Surrogate-model predictions for materials that may not exist (not first-principles results)

With an ML model of the study of a defect (r2SCAN, against HSE06's band edges), we obtain for a Zn substitutional on Li (Zn_Li) in Bi₄LaLiO₁₂ (P2₁/m) (remark: further charges may be stable) a defect's formation energy in mid-gap, under the growth that favours it of -0.51 eV. With ML-r²SCAN, we obtain for Al₂FeSi (P4₂/mnm) a formation energy of -0.14 eV per atom. Calculations on the pentavanadium trisilicide–O-terminated diamond(100) interface with ML-r²SCAN yield an interface energy of -2.49 J/m². Calculations on RhIn₁₅Cu₄ (P4/mmm) with ML-r²SCAN yield a plasma frequency of 6.38 eV.